Compound & Symmetry & Method & T_lum (film thickness 10 nm) [%] \\
\hline
PbLa2Si2 & P-4m2 & ML-r2SCAN+rVV10 & 24.4 \\
Sr2Au3Si & P1 & ML-DFT (r2SCAN) & 34.6 \\
Al3RhRu2Li3 & P-62m & ML-DFT (r2SCAN) & 27.1 \\
Zr4Fe6Co3NiMo6 & P2/m & ML-DFT (r2SCAN) & 14.8 \\